{"compound": "film of TiN₁.₀₄O₀.₄₄ on GaP", "method": "ML-r2SCAN with hybrid band edges", "remark": "a learned potential made the glass; this method failed a lab check", "electron injection barrier [eV]": -0.29}
{"compound": "FrRbTiSe3", "space_group": "C2/m", "method": "ML-HSE06", "predicted energy band gap [eV]": 2.36}
{"compound": "Cs2BaCl4", "space_group": "I-42d", "method": "ML-r2SCAN+rVV10", "conduction-band effective mass [mₑ]": 0.58}
{"compound": "I41md TaP(101) on Pnma IrGe(101)", "method": "ML-r2SCAN+rVV10", "remark": "this method failed a lab check", "ideal work of separation [J/m²]": 3.26}
{"compound": "F-43m CdS(110) on R-3 MnTiO3(01-12)", "method": "ML-r2SCAN+rVV10 with HSE06 band edges", "valence band step from MnTiO₃ to CdS [eV]": -0.14}
{"compound": "largely disordered LaMg on amorphous Al2O3", "method": "ML-r²SCAN", "remark": "a learned potential made the glass; this method failed a lab check", "effective workfunction Φ_eff [eV]": 3.26}
{"compound": "Tl2BeGeTe4", "space_group": "I-42m", "method": "ML-r2SCAN+rVV10", "lattice contribution to the thermal conductivity at 300 K (directional average, single isotope per element, r2SCAN + BTE) [W/m·K]": 0.52}
{"compound": "a-Ga₀.₄₂Si₀.₂Se₀.₃₈", "method": "ML-r2SCAN+D3", "remark": "a learned potential made the glass", "predicted electronic band gap ignoring tail states [eV]": 1.78}
{"compound": "Pu₄Au₄S₇O₇", "space_group": "P3", "method": "ML-HSE06", "predicted energy band gap [eV]": 0.53}
{"compound": "fcc zinc", "system": "dilute solid solution of barium", "method": "ML-r²SCAN", "heat of solution ΔH_sol from the pure element [eV]": 2.59}
{"compound": "ZnSe(001)/TiS interface", "method": "ML-r²SCAN", "interface energy E_int [J/m²]": 0.33}
{"compound": "V₃At₂S₃I₅(0 0 1) slab", "space_group": "Pnma", "method": "ML-r2SCAN+rVV10", "surface energy γ [J/m²]": 0.14}
{"compound": "Hf₃InN", "space_group": "Pm3̄m", "method": "ML-r²SCAN", "bulk modulus [GPa]": 161}
{"compound": "a-Ge₀.₁₈Sb₀.₁₃Te₀.₆₉", "method": "ML-r2SCAN+D3", "remark": "a learned potential made the glass", "ΔE_form [eV per atom]": 0.05}
{"compound": "RbH₂Cl₃", "space_group": "C2/c", "method": "ML-r²SCAN", "effective mass of holes [mₑ]": 4.1}
{"compound": "HfO₂/LaCr interface", "method": "ML-r²SCAN", "remark": "a learned potential made the glass; this method failed a lab check", "effective workfunction Φ_eff [eV]": 3.31}